## monolayer WSi2N4 on NbC(100)
ML-r²SCAN+rVV10 with HSE06 band edges results
remark: this method failed a lab check
electron barrier: 0.48 eV

## single-layer antimonene/Ru (10-10) interface
ML-r²SCAN+rVV10 with HSE06 band edges results
remark: this method failed a lab check
electron barrier: 0.96 eV

## single-layer WSe2/Fe (100) interface
ML-r²SCAN+rVV10 with HSE06 band edges results
remark: this method failed a lab check
electron barrier: 0.50 eV

## single-layer MoTe2/Ti2CCl2 interface
ML-r²SCAN+rVV10 with HSE06 band edges results
remark: this method failed a lab check
electron barrier: 0.96 eV

## single-layer ZrS2/VTe2 interface
ML-r²SCAN+rVV10 with HSE06 band edges results
remark: this method failed a lab check
electron barrier: 0.27 eV

## single-layer Sb2Te3/Zn (10-10) interface
ML-r²SCAN+rVV10 with HSE06 band edges results
remark: this method failed a lab check
electron barrier: -0.15 eV

## single-layer BiOI/PdTe2 interface
ML-r²SCAN+rVV10 with HSE06 band edges results
remark: this method failed a lab check
electron barrier: -0.06 eV

## monolayer MoSSe (Se side down) on TaC(100)
ML-r²SCAN+rVV10 with HSE06 band edges results
remark: this method failed a lab check
electron barrier: 0.38 eV

## single-layer MoSSe (S side down)/Rh (111) interface
ML-r²SCAN+rVV10 with HSE06 band edges results
remark: this method failed a lab check
electron barrier: 0.74 eV

## monolayer GaSe on 1T-TaS2
ML-r²SCAN+rVV10 with HSE06 band edges results
remark: this method failed a lab check
electron barrier: 1.79 eV

## monolayer GeS on HfSiS
ML-r²SCAN+rVV10 with HSE06 band edges results
remark: this method failed a lab check
electron barrier: 1.54 eV

## single-layer MoS2/PdBi2 interface
ML-r²SCAN+rVV10 with HSE06 band edges results
remark: this method failed a lab check
electron barrier: 0.24 eV

## single-layer ZrS3/TaSe2 interface
ML-r²SCAN+rVV10 with HSE06 band edges results
remark: this method failed a lab check
electron barrier: 0.93 eV

## monolayer Bi2Te3 on Pb(100)
ML-r²SCAN+rVV10 with HSE06 band edges results
remark: this method failed a lab check
electron barrier: -0.73 eV

## single-layer WSSe (S side down)/Ta (100) interface
ML-r²SCAN+rVV10 with HSE06 band edges results
remark: this method failed a lab check
electron barrier: 0.71 eV

## single-layer α-In2Se3 (octahedral In down)/ZrTe2 interface
ML-r²SCAN+rVV10 with HSE06 band edges results
remark: this method failed a lab check
electron barrier: -0.11 eV

## single-layer SnSe/Tl (0001) interface
ML-r²SCAN+rVV10 with HSE06 band edges results
remark: this method failed a lab check
electron barrier: 0.46 eV

## single-layer WS2/As (01-12) interface
ML-r²SCAN+rVV10 with HSE06 band edges results
remark: this method failed a lab check
electron barrier: 0.65 eV

## single-layer PtTe2/IrO2 (110) interface
ML-r²SCAN+rVV10 with HSE06 band edges results
remark: this method failed a lab check
electron barrier: 0.81 eV

## single-layer GaTe/Re (10-10) interface
ML-r²SCAN+rVV10 with HSE06 band edges results
remark: this method failed a lab check
electron barrier: 0.86 eV

## monolayer MoSSe (Se side down) on ZrSiS
ML-r²SCAN+rVV10 with HSE06 band edges results
remark: this method failed a lab check
electron barrier: 1.25 eV

## single-layer α-In2Se3 (octahedral In down)/Nb (110) interface
ML-r²SCAN+rVV10 with HSE06 band edges results
remark: this method failed a lab check
electron barrier: 0.37 eV

## single-layer MoS2/Ti (10-11) interface
ML-r²SCAN+rVV10 with HSE06 band edges results
remark: this method failed a lab check
electron barrier: 1.01 eV

## single-layer WSSe (S side down)/Au (111) interface
ML-r²SCAN+rVV10 with HSE06 band edges results
remark: this method failed a lab check
electron barrier: 0.62 eV